## orthorhombic molybdenum manganese boride (MoMn₂B₄) (Immm), manganese–molybdenum anti-site defect pair, charge: 0
ML-r²SCAN results
site-exchange energy for two neighboring atoms: 0.88 eV